Machine-learning estimates, not calculations

Q: What does ML-HSE06 give for In on Hf's site next to a vacancy of O in polar orthorhombic HfO2 (remark: shallow levels aren't counted)?
A: The transition level above valence band (-2/-3) is 5.47 eV.